Estimates for ideal, clean interfaces

Task: estimate the ML-estimated r²SCAN+rVV10 result for P213 RhSi(100) on Pm-3m BaSnO3(100) (remark: this method failed a lab check: work of separation).
Answer: ideal work of separation (W_sep) 1.69 J m-2

Task: estimate the ML-estimated r²SCAN+rVV10 result for cubic cobalt monosilicide (110) grown on trigonal tantalum hemicarbide (01-11).
Answer: ideal work of separation (W_sep) 3.45 J m-2

Task: estimate the ML-estimated r²SCAN+rVV10 result for tetragonal Mn2Au(001) grown on α2-Ti3Al(10-10).
Answer: ideal work of separation (W_sep) 3.7 J m-2

Q: What does ML-estimated r²SCAN+rVV10 give for monoclinic Pt6Si5(001) grown on hcp lutetium(10-11)?
A: The ideal work of separation (W_sep) is 4.51 J m-2.

Task: estimate the ML-estimated r²SCAN+rVV10 result for fcc gold(111) grown on hexagonal molybdenum mononitride (11-20).
Answer: ideal work of separation (W_sep) 2.34 J m-2

Q: What does ML-estimated r²SCAN+rVV10 give for cubic LaPd3(100) grown on CsCl-type LiTl(111)?
A: The ideal work of separation (W_sep) is 2.55 J m-2.

Task: estimate the ML-estimated r²SCAN+rVV10 result for cubic zirconium oxysulfide (100) grown on rhombohedral RbHoO2(0001).
Answer: ideal work of separation (W_sep) 0.52 J m-2

Q: What does ML-estimated r²SCAN+rVV10 give for L21 Co2FeAl(110) grown on orthorhombic Ir2Si(100)?
A: The ideal work of separation (W_sep) is 3.98 J m-2.

Q: What does ML-estimated r²SCAN+rVV10 give for hexagonal titanium diboride (10-11) grown on bcc cesium(110)?
A: The ideal work of separation (W_sep) is 0.95 J m-2.

Task: estimate the ML-estimated r²SCAN+rVV10 result for cubic YIr2(110) grown on cubic cesium tellurium chloride (110) (remark: this method failed a lab check: work of separation).
Answer: ideal work of separation (W_sep) 1.42 J m-2

Q: What does ML-estimated r²SCAN+rVV10 give for tantalum pentoxide (110) covered by gold(111) (remark: this method failed a lab check: a work of adhesion's change between two substrates)?
A: The separation work is 0.73 J m-2.

Q: What does ML-estimated r²SCAN+rVV10 give for trigonal SrGeTeO6(11-20) grown on rhombohedral cadmium cyanamide (01-12)?
A: The ideal work of separation (W_sep) is 0.98 J m-2.

Task: estimate the ML-estimated r²SCAN+rVV10 result for rhombohedral nickel chloride (0001) grown on tetragonal BaCu2O2(001).
Answer: ideal work of separation (W_sep) 0.39 J m-2

Q: What does ML-estimated r²SCAN+rVV10 give for B2 TiRe(110) grown on C15 YNi2(111)?
A: The ideal work of separation (W_sep) is 3.72 J m-2.

Q: What does ML-estimated r²SCAN+rVV10 give for hexagonal SrPd5(0001) grown on B2 ErMg(110)?
A: The ideal work of separation (W_sep) is 4.13 J m-2.

Task: estimate the ML-estimated r²SCAN+rVV10 result for monoclinic molybdenum dioxide (010) grown on rhombohedral Bi4Se3(0001).
Answer: ideal work of separation (W_sep) 0.39 J m-2

Q: What does ML-estimated r²SCAN+rVV10 give for I4/mmm Ba2PbO4(112) on Cmcm CaPtO3(010)?
A: The ideal work of separation (W_sep) is 2.59 J m-2.

Q: What does ML-estimated r²SCAN+rVV10 give for I4122 CdAs2(100) on C2/m GaTe(20-1)?
A: The ideal work of separation (W_sep) is 0.32 J m-2.

Q: What does ML-estimated r²SCAN+rVV10 give for monoclinic CuAl(11-2) grown on bcc chromium(100)?
A: The ideal work of separation (W_sep) is 2.8 J m-2.

Task: estimate the ML-estimated r²SCAN+rVV10 result for perovskite Ti3AlC(100) grown on CrB-type tantalum monoboride (111).
Answer: ideal work of separation (W_sep) 4.1 J m-2

Q: What does ML-estimated r²SCAN+rVV10 give for hexagonal dihafnium sulfide (10-12) grown on cubic zirconium nitride (100)?
A: The ideal work of separation (W_sep) is 3.11 J m-2.

Task: estimate the ML-estimated r²SCAN+rVV10 result for P6/mmm YB2(10-11) on Immm V3B4(001).
Answer: ideal work of separation (W_sep) 3.83 J m-2

Q: What does ML-estimated r²SCAN+rVV10 give for Pm-3m Ni3Ge(110) on Fm-3m Al(111)?
A: The ideal work of separation (W_sep) is 4.62 J m-2.

Q: What does ML-estimated r²SCAN+rVV10 give for cubic magnesium selenide (100) grown on cubic ruthenium disulfide (100)?
A: The ideal work of separation (W_sep) is 1.3 J m-2.

Q: What does ML-estimated r²SCAN+rVV10 give for perovskite Ti3AlC(111) grown on trigonal SrMg2As2(0001) (remark: this method failed a lab check: work of separation)?
A: The ideal work of separation (W_sep) is 1.52 J m-2.

Q: What does ML-estimated r²SCAN+rVV10 give for monoclinic cobalt monogermanide (100) grown on tetragonal barium triselenide (001) (remark: this method failed a lab check: work of separation)?
A: The ideal work of separation (W_sep) is 1.46 J m-2.

Q: What does ML-estimated r²SCAN+rVV10 give for β-Ta2N(0001) grown on fcc copper(100)?
A: The ideal work of separation (W_sep) is 4.39 J m-2.

Q: What does ML-estimated r²SCAN+rVV10 give for monoclinic vanadium pentoxide (001) grown on cubic potassium bromide (110)?
A: The ideal work of separation (W_sep) is 0.28 J m-2.

Task: estimate the ML-estimated r²SCAN+rVV10 result for P4/nmm PrOCl(001) on Fm-3m KF(100).
Answer: ideal work of separation (W_sep) 0.17 J m-2

Task: estimate the ML-estimated r²SCAN+rVV10 result for Mo(110) on MoB2(01−12) (rhombohedral MoB2 structure) (remark: this method has passed no lab check, and failed one on pairs that react).
Answer: separation work 4.4 J m-2

Q: What does ML-estimated r²SCAN+rVV10 give for P63/mmc Hf(0001) on R-3m B(10-11) (remark: this method failed a lab check: work of separation)?
A: The ideal work of separation (W_sep) is 4.84 J m-2.

Q: What does ML-estimated r²SCAN+rVV10 give for hexagonal pentatitanium trisilicide (0001) grown on gallium selenide (0001) [P63/mmc] (remark: this method failed a lab check: work of separation)?
A: The ideal work of separation (W_sep) is 0.85 J m-2.